formula  symmetry  case  theory  result
Tl10VSn2Br17Cl  P-1, triclinic  at 300 K  ML-r2SCAN+U+rVV10  median lifetime of heat-carrying phonons 6.3 ps
barium tungsten carbide BaWC2  Pnma, orthorhombic  -  ML-r2SCAN meta-GGA  C44 44.0 GPa
Ca6ScGa(BO3)6  R-3, rhombohedral  -  ML-r2SCAN shifted to the HSE06 gap  direct absorption coefficient at 589 nm 0.0 per μm
ZnSr12Cu6 intermetallic  Im-3, cubic  -  ML-r2SCAN meta-GGA  magnetization 0.015 T